At the ML-r2SCAN+U level, MoCoSr$_{4}$O$_{8}$ (space group #12) shows a density of states effective mass of holes of 6.5 m_e.
At the ML-r2SCAN+U level, Sr3MgO(SbO4)2 (space group P21/c) shows a density of states effective mass of holes of 5.7 m_e.
At the ML-r2SCAN meta-GGA level, Ta$_{6}$Sr$_{3}$Si$_{4}$O$_{26}$ (space group #189) shows a density of states effective mass of holes of 12.8 m_e.
According to ML-r2SCAN+U, VRbFr$_{2}$F$_{6}$ (space group #166) has a density of states effective mass of holes of 25.2 m_e.